Rough figures, taken from calculations and perturbed at random.

Result for the W Σ3(112) GB with interstitial F (site 1), interstitial Si (site 3) and substitutional P (tight site) in a 3× supercell, approximate r2SCAN (Ansatz, on a learned potential's structure, mesh ang: 32) level, segregation energy per defect: about -0.2 eV.
For reference, the approximate r²SCAN segregation energy per defect for Cu Σ3(110) twist GB + S_Cu (large-volume site) is -0.4 eV.
According to approximate r²SCAN, the segregation energy per defect for a Σ5(210) grain boundary in Mo with vacancies at both the loose and tight sites equals -1.88 eV.
Density functional theory with approximate r²SCAN puts the segregation energy per defect for the Σ13(134) GB of Mo (one V_Mo each at the loosely and tightly packed sites) at -2.5 eV.
The approximate r2SCAN (VASP, on a learned potential's structure, coarse mesh) segregation energy per defect for a Σ11(113) grain boundary in Rh with P at interstitial site 1 and H at interstitial site 2 is -0.37 eV.
In approximate r2SCAN (VASP, on a learned potential's structure, cutoff ev: 450, mesh ang: 32, semicore: True), the segregation energy per defect associated with a 3-fold supercell of the Σ3(112) tungsten grain boundary with hydrogen in interstice 1 and silicon replacing the host atom at the spacious site is 0.04 eV.
This section concerns a (11-22) grain boundary in Ru with C in hole 1, whose segregation energy per defect in approximate r2SCAN (Ansatz, relaxing) is about -0.97 eV.
Our approximate r²SCAN estimate of the segregation energy per defect for a Σ13(134) molybdenum grain boundary containing one vacancy at the small-volume site per 2-fold cell is about -0.07 eV.
Property: segregation energy per defect; system: the B-doped Rh Σ27(115) grain boundary (interstitial site 1); approximate r²SCAN value: -0.7 eV.
The value we adopt for the approximate r2SCAN (VASP, on a learned potential's structure, cutoff ev: 450, mesh ang: 32, semicore: True) segregation energy per defect of a Σ9(114) grain boundary in W with B at interstitial site 1 is about -4.0 eV.
According to approximate r2SCAN (VASP, on a learned potential's structure, cutoff ev: 450, mesh ang: 32, semicore: True), the segregation energy per defect for a Σ = 13 (134) molybdenum grain boundary with O inserted into interstice 1 equals -2.22 eV.
